Surrogate-model predictions

ML-HSE06 run on HfO2 in Pca21, I_O substitutional defect with a single Ca atom replacing Hf as its nearest neighbour finished: binding energy (Fermi level at the host's own trapped hole's level) = 1.71 eV